Rough figures, taken from calculations and perturbed at random

Within approximate HSE06, a complex of C on the O site and Sr on the Hf site in ferroelectric orthorhombic HfO2 (remark: C_O–Sr_Hf(+4) has rearranged away from the named sites; C_O–Sr_Hf(+4) may not be converged; the host may rearrange around C_O(+6); C_O(+6) may not be converged) is found to have a binding energy (positive if they attract) (C_O(+6) + Sr_Hf(-2) → C_O–Sr_Hf(+4)) of 3.37 eV.
Within approximate HSE06, a single Zn atom replacing Ga and substitutional Mn on the Ga site on neighbouring sites in wurtzite GaN is found to have a pair binding energy for a Fermi level at mid-gap of 0.08 eV.